| Formula | Space group | Theory | Volume [Å³/atom] |
|---|---|---|---|
| LiZr3Co8 | R3m | ML-r2SCAN | 13 |
| TiN | P-62m | ML-r2SCAN | 9.8 |
| ScInAl2S6 | C2/c | ML-r2SCAN | 21 |
| Nb₄InP₃Rh | Ibam, no. 72 | ML-r2SCAN+rVV10 | 17 |